Estimates for ideal, clean interfaces

Compound  Functional  Interfacial work of separation [J/m2]
Fm-3m RbI(110) on R-3c Ga2O3(01-12)  estimated r²SCAN+rVV10  0.44